Machine-learning estimates, not calculations

I4/mmm NbGa3(001) on Pm-3m NbO(100) / estimated r2SCAN+rVV10 / ideal work of separation (W_sep): 3.5 J/m^2
Nb2C(100) on 4H SiC(10-10) / estimated r2SCAN+rVV10 (remark: this method failed a lab check: work of separation) / ideal work of separation (W_sep): 3.89 J/m^2